Neural-network predictions for materials that may not exist (not simulated directly)

ML-DFT-r2SCAN run on RbCl₃O₈ [P-4, #81] finished: electronic permittivity by r2SCAN = 2.39
ML-r²SCAN+rVV10 run on Ta₂MgO₄Se₂ [Pmm2, #25] finished: predicted band gap = 0.80 eV
ML-DFT-r2SCAN run on YNi₂Fe₅ [Immm, #71] finished: resistivity at 300 K = 13.4 μΩ cm
ML-r²SCAN+rVV10 run on Rb₃ScBi₂ [Ibam, #72] finished: mean electron effective mass = 0.220 electron masses
ML-DFT-HSE06 run on C₁₀H₁₄Br₂N₂O₂Pd [P-1, #2] finished: predicted band gap = 3.51 eV
ML-DFT-r2SCAN run on BaPd₃Pt₂ [P6/mmm, #191] finished: plasma frequency = 4.23 eV
ML-r²SCAN+rVV10 run on Au (001)/NbB (111) (CrB type) (remark: this method failed a lab check) finished: work of separation = 3.09 J/m²
ML-r²SCAN with HSE06's shift run on amorphous Hf₀.₄₈Si₀.₃₆Al₀.₁₆O₀.₈₄₃N₀.₇₁₈ (remark: a learned potential made the glass; this method failed a lab check) finished: predicted Tauc gap = 3.88 eV